Surrogate-model predictions for known or invented materials

Formula & Theory & Schottky barrier height for electrons [eV] \\
\hline
CaWO₄ (001)–Au (001) interface & ML-r2SCAN+rVV10 with HSE06 band edges & 1.71 \\